Approximate values: calculated results with some random noise added.

We report the approximate HSE06 ε(0/-1) − Ev for a complex of a Ga vacancy and Si on the Ga site in zincblende GaP (F-43m, #216) (remark: Si_Ga–v_Ga can rearrange into a lower defect) as about 0.06 eV.
Next is a complex of F on the O site and F on the O site in monoclinic ZrO2 (P21/c, #14) (remark: at or just beyond a band edge in HSE06), where approximate HSE06 puts the ε(0/-1) − Ev at about 5.86 eV.
At the approximate r²SCAN+rVV10 with HSE06 band edges level, the valence band offset (film relative to the substrate) for P63/mmc BN(0001) on P213 FeSi(110) is -2.05 eV.
For P-vacancy-assisted migration of P-site N in zincblende GaP (1- charge state), the approximate HSE06 highest saddle-point energy for solute jumps is about 2.1 eV.
Result for 4H SiC(11-20) deposited on InPO4(011) [Cmcm], approximate r²SCAN+rVV10 with HSE06 band edges level, valence band offset (film relative to the substrate): 1.8 eV.
In the approximate r2SCAN description of interstitial B diffusion in 4H-SiC (1+ charge state), the activation barrier for 3D migration (upper bound) is about 1.41 eV.
In the approximate r²SCAN+rVV10 description of the TaRu(110) [P4/mmm]/ThIr5(10-10) [P6/mmm] interface, the work of separation W_sep is about 4.96 J/m².
Approximate dielectric-dependent hybrid+SOC puts the conduction band offset (second layer relative to the first layer) for Ba0.5Pb0.5Hf0.75Sn0.25O3/YLuO3 on Ba0.5Pb0.5Hf0.75Sn0.25O3(001) (remark: this method failed a lab check: barrier for electrons) at 2.32 eV.
The approximate HSE06 value of the Eb (positive means attraction) for neutral defects for a complex of H at an interstitial site and Sc on the Al site in wurtzite AlN is -0.22 eV.
Approximate r2SCAN free energy of solute segregation to grain boundaries for Cu dissolved in Pt at 500 K: 0.05 eV.
For VPt2/ZnSe(001) (remark: this method failed its lab check), the Schottky barrier height for electrons at the approximate r²SCAN with HSE06 band edges level of theory is 1.38 eV.
The segregation energy at the most favourable site obtained with approximate r2SCAN for O dissolved in Ta at 400 K is about -1.24 eV.
Next is the O-on-P substitutional defect at the interface of In0.5Al0.5P on (001)-oriented In0.5Ga0.5P (1.55×10¹⁴ per cm²), where approximate r2SCAN puts the impurity segregation energy (interface minus bulk In0.5Al0.5P) at 0.06 eV.
